These calculated values have been blurred a little, so none is exact

formula	symmetry	system	functional	remark	result
4H-SiC	P6₃mc, #186	complex of vanadium incorporated on the Si sublattice and Al incorporated on the Si sublattice	approximate HSE	-	binding energy (positive if they attract) (Al_Si(-1) + vanadium_Si(0) → Al_Si–vanadium_Si(-1)) -0.08 eV
β-Ga2O3	-	nearest-neighbor pair of Cl at an O site and Cl at an O site	approximate HSE06	-	Fermi-level-dependent binding energy at the host's own trapped hole's level -0.27 eV
monoclinic HfO2	P21/c	Al_Hf substitution paired with substitutional Mg on the Hf sublattice	approximate HSE06	the host may rearrange around Al_Hf–Mg_Hf(0)	binding energy (positive if they attract) (between neutral defects) 1.03 eV
β-Si3N4	-	nearest-neighbor pair of Mg on the Si site and a Hf atom occupying a Si site	approximate HSE06	-	binding energy with pair and constituents neutral 1.03 eV
θ-Al2O3	C2/m	F on O's site next to Ga on Al's site	approximate HSE06	-	fixed-charge binding energy (q = +1) -0.03 eV
sinoite (Si2N2O)	-	complex of O occupying one N site and a vacancy left by a missing Si atom at nearest-neighbour separation	approximate HSE06	O_N–v_Si can rearrange into a lower defect; v_Si(-3) may not be converged; v_Si can rearrange into a lower defect	charge-conserving binding energy for O_N(+1) + v_Si(-3) → O_N–v_Si(-2) 4.68 eV
silicon	-	Au on Si's site next to Bi on Si's site	approximate HSE06	-	complex binding energy, Au_Si(0) + Bi_Si(+1) → Au_Si–Bi_Si(+1) 0.04 eV
α-quartz SiO2	-	S_O-S_O complex	approximate HSE06	-	neutral complex dissociation energy 0.23 eV